Throughout this document, values are a machine-learned model's estimates of what the named functional would produce, not calculations or measurements. Some random noise has been added.

Using ML-DFT (r2SCAN), we find that the interface segregation energy (referenced to the dopant inside the semiconductor, negative if the best interface site attracts it) for the Hf_i defect at the Rh₂Sn/Si(111) interface (remark: an idealized interface) is -2.8 eV.
For the best-site segregation energy (interface minus semiconductor interior) for Al at an interstitial site at the interface that SiGe(001) forms with Pt (remark: an idealized interface), the ML-DFT (r2SCAN) value is -4.1 eV.
For C occupying one Si site at the Si(111) face beneath a layer of PdCu₃ (remark: an idealized interface), ML-DFT (r2SCAN) gives the segregation energy (negative when the best interface site is more stable than a site inside the semiconductor) as -1.2 eV.
This section concerns the Mo₈P₅/Si(111) heterointerface hosting one Ru atom in an interstitial position (remark: an idealized interface), whose segregation energy per dopant atom in ML-DFT (r2SCAN) is about -1.80 eV.
In the case of Be substituting for Si at the interface of Si(110) with an overlayer of NiGe (remark: an idealized interface), the dopant segregation energy (positive if the dopant prefers the semiconductor interior to every interface site) from ML-DFT (r2SCAN) is -1.6 eV.
Note that the ML-DFT (r2SCAN) segregation energy per atom (most stable interface position minus a position inside the semiconductor) for Sb on the Si sublattice where Os meets Si(111) (remark: an idealized interface) is -0.9 eV.
Using ML-DFT (r2SCAN), we find that the segregation energy per atom (most stable interface position minus a position inside the semiconductor) for a substitutional Sn atom at an interface site in the Li/Ge(110) stack (remark: an idealized interface) is about -0.25 eV.
At the ML-DFT (r2SCAN) level, the solute segregation energy (energy with the dopant at its preferred interface site less that with it in the semiconductor) for In at a site normally held by Si at the Os/Si(001) interface (remark: an idealized interface) is -2.14 eV.
[ML-DFT (r2SCAN)] The segregation energy (final minus initial energy as the dopant leaves the semiconductor interior for the best interface site) for IrO₂ (rutile type) on Si(110) with C at a site normally held by Si at the interface (remark: an idealized interface) is -1.1 eV.
